1. orthorhombic Ti3Se (Cmcm, #63), Se–Ti antisite pair, charge: 0: ML-r2SCAN meta-GGA energy to exchange two nearby atoms 2.93 eV
2. orthorhombic HfMnP (Pnma, #62), Mn–Hf antisite pair, charge: 0: ML-r2SCAN meta-GGA energy to exchange two nearby atoms 2.68 eV
3. triclinic C14H16AlNS2 (P-1, #2), H–Al antisite pair, charge: 0: ML-r2SCAN meta-GGA energy to exchange two nearby atoms 2.37 eV
4. hexagonal Hf4C2BiP (P-6m2, #187), Bi–Hf antisite pair, charge: 0: ML-r2SCAN meta-GGA energy to exchange two nearby atoms 5.07 eV
5. triclinic Sr3Si2Al6O16 (P-1, #2), Al–Si antisite pair, charge: 0: ML-r2SCAN meta-GGA energy to exchange two nearby atoms 1.12 eV
6. cubic PbSn3Ge4 (Pm-3m, #221), Pb–Sn antisite pair, charge: 0: ML-r²SCAN+rVV10 energy to exchange two nearby atoms -0.16 eV
7. tetragonal Zr2Al2Cu2AuZn (P-4m2, #115), Cu–Zn antisite pair, charge: 0: ML-r2SCAN meta-GGA energy to exchange two nearby atoms 0.02 eV
8. tetragonal Mg4Zr3O10 (I4/mmm, #139), Mg–Zr antisite pair, charge: 0: ML-r2SCAN meta-GGA energy to exchange two nearby atoms 0.31 eV
9. tetragonal YFeGa5 (P4/mmm, #123), Fe–Y antisite pair, charge: 0: ML-r2SCAN meta-GGA energy to exchange two nearby atoms 2.48 eV
10. ThNi5 (P6/mmm), Ni and Th on each other's sites, charge: 0: ML-r2SCAN meta-GGA energy to exchange two nearby atoms 5.45 eV
11. tetragonal LaPd6Au (P4/mmm, #123), Au–Pd antisite pair, charge: 0: ML-r2SCAN meta-GGA energy to exchange two nearby atoms -0.05 eV
12. orthorhombic Fe14Si4Te5 (Cmmm, #65), Fe–Te antisite pair, charge: 0: ML-r2SCAN meta-GGA energy to exchange two nearby atoms 2.92 eV